Estimates from a network trained on simulations for possibly hypothetical materials (not simulated directly):

With ML-r2SCAN, we obtain for the radium lead bismuth oxide Ra4PbBi3O12 (space group C2/m, No. 12) a volume of 17.1 Å³ per atom.
Calculations on PrHoFe2Si4 (space group P21/m) with ML-r2SCAN (remark: 4f moments left out) yield a magnetic moment of 0.000 μB per atom.